Estimated by a model fitted to DFT

Within estimated r2SCAN+rVV10, Pm-3m HfRu(100) on Fm-3m DyH2(111) is found to have a work per unit area to separate the interface into two free surfaces of 3.04 J/m².
Pm-3m HoRh(100) on Pm-3m HfRu(100) was studied in estimated r2SCAN+rVV10, where its work per unit area to separate the interface into two free surfaces equals 5.12 J/m².
Pa-3 PdSb2(100) on Pm-3m Ti3InN(100) was studied in estimated r2SCAN+rVV10, where its work per unit area to separate the interface into two free surfaces equals 2.14 J/m².
Within estimated r2SCAN+rVV10, C2/m CuAl(001) on I4/mmm SrGa4(112) is found to have a work per unit area to separate the interface into two free surfaces of 2.11 J/m².
Pm-3m Ti3AlN(100) on Pnnm RuP2(101) was studied in estimated r2SCAN+rVV10 (remark: this method failed a lab check: work of separation), where its work per unit area to separate the interface into two free surfaces equals 3.74 J/m².
Cmcm LaRh(010) on P21/c HfO2(111) was studied in estimated r2SCAN+rVV10 (remark: this method failed a lab check: work of separation), where its work per unit area to separate the interface into two free surfaces equals 1.17 J/m².
Fm-3m TaN(100) on Pm-3n Cr3Si(100) was studied in estimated r2SCAN+rVV10, where its work per unit area to separate the interface into two free surfaces equals 4.35 J/m².
R-3m CaGa2As2(11-20) on Pm-3m ScF3(110) was studied in estimated r2SCAN+rVV10, where its work per unit area to separate the interface into two free surfaces equals 0.65 J/m².
Within estimated r2SCAN+rVV10, Pm-3m TaIr3(100) on P4/mmm CuAu(001) is found to have a work per unit area to separate the interface into two free surfaces of 4.83 J/m².
Within estimated r2SCAN+rVV10, P-6m2 NbN(10-11) on P4/mmm Ba2Nb5O9(001) is found to have a work per unit area to separate the interface into two free surfaces of 2.32 J/m².
Pnma BaI2(101) on P-3m1 SrMg2As2(10-11) was studied in estimated r2SCAN+rVV10, where its work per unit area to separate the interface into two free surfaces equals 0.37 J/m².
Within estimated r2SCAN+rVV10, Pm-3m LaMg(110) on P63/mcm Zr5Al3C(10-10) is found to have a work per unit area to separate the interface into two free surfaces of 2.27 J/m².
I41md TaP(101) on P4/mbm Mo3B2(100) was studied in estimated r2SCAN+rVV10, where its work per unit area to separate the interface into two free surfaces equals 3.98 J/m².
Within estimated r2SCAN+rVV10, the ReB2(11−20)/Hf(0001) interface (remark: this method has passed no lab check, and failed one on pairs that react) is found to have a reversible work per unit area to separate the interface into two free surfaces of 5.36 J/m².
Cmcm Zr3AlN(010) on P42/mnm TiO2(110) was studied in estimated r2SCAN+rVV10 (remark: this method failed a lab check: work of separation), where its work per unit area to separate the interface into two free surfaces equals 3.68 J/m².
Fm-3m Co2FeAl(111) on P63/mmc InSe(0001) was studied in estimated r2SCAN+rVV10 (remark: this method failed a lab check: work of separation), where its work per unit area to separate the interface into two free surfaces equals 1.46 J/m².
Im-3m V(100) on R-3m CdCN2(11-20) was studied in estimated r2SCAN+rVV10 (remark: this method failed a lab check: work of separation), where its work per unit area to separate the interface into two free surfaces equals 2.37 J/m².
F-43m ZnTe(111)B on F-43m GaSb(111)B was studied in estimated r2SCAN+rVV10, where its work per unit area to separate the interface into two free surfaces equals 0.6 J/m².
the LaScO3(001)/Ni(001) interface was studied in estimated r2SCAN+rVV10 (remark: this method failed a lab check: a work of adhesion's change between two substrates), where its reversible work per unit area to separate the interface into two free surfaces equals 1.84 J/m².
I4/mcm Pt3Ge(101) on P-1 Mg2V2O7(001) was studied in estimated r2SCAN+rVV10 (remark: this method failed a lab check: work of separation), where its work per unit area to separate the interface into two free surfaces equals 0.93 J/m².
Pm-3m Ti3AlC(100) on P63/mmc Co(0001) was studied in estimated r2SCAN+rVV10, where its work per unit area to separate the interface into two free surfaces equals 4.22 J/m².
Within estimated r2SCAN+rVV10, C2/m Ni3Sn4(001) on R-3m LiPb(11-20) is found to have a work per unit area to separate the interface into two free surfaces of 1.27 J/m².
Within estimated r2SCAN+rVV10, Fd-3m MgSc2S4(110) on Pnma La2TiO5(001) is found to have a work per unit area to separate the interface into two free surfaces of 1.21 J/m².
Pm-3m TmIn3(111) on Pnnm CaBr2(010) was studied in estimated r2SCAN+rVV10 (remark: this method failed a lab check: work of separation), where its work per unit area to separate the interface into two free surfaces equals 0.42 J/m².